Estimates, from a fitted model

# ML-estimated shear modulus [GPa]; ML-estimated Young's modulus [GPa]
V₂Ni₁₉.₁₉Ge₁.₀₁ is 84 227
BaY0.57Gd0.43Mn2O5 is 67 166
cubic Hf₂Pr₂S₇ (Fd-3m) is 40.4 100
Zr3GaN is 91 227
Pt₀.₆Ag₀.₄ is 64 175
BaGa₂O₇Sm₂ is 74 185
Ti3Ni2 is 59 165
Cu₂Si₃ is 58 149
AsCr₂O₈Ta is 99 247
Mn₅P₂Si is 80 199
cubic O₇Tm₂Zr₂ (Fd-3m) is 93 234
TaNbCr0.6As1.4O8 is 54 132
InNTiZr is 85 210
cubic Mg₃O₁₂Sc₂Si₃ (Ia-3d) is 85 218
Cr₂Mn₃O₁₂Ti₃ is 70 182
TlCl3 is 6.1 16.0
CGaNZr₃ is 112 270
As₆Cr₂Ge₃Mg₃Sb₄ is 27.9 71
Cr₂Si is 125 302
BaCoF₁₃Ni₃Rb₃ is 27.9 69
H₂O₂Sr is 19.6 48.4
Co₀.₆₆Pt₁.₃₄ is 90 241
MoPt₃ is 119 322
HfZn2F8 is 33.0 85
As3CdCsO9 is 27.1 70
hexagonal HfFe₁.₉₆Mn₀.₀₄ (P6₃/mmc) is 84 212
Cs₃.₈K₀.₂Sb₂S₅ is 6.9 17.7
I4/mcm GeMo5B2 is 139 361
VHfO4 is 92 244
Nb₅Si is 84 231
Cl₂Hg₃O₈ is 10.3 26.8
tetragonal B₂LuRh₂Sn (I4/mmm) is 73 193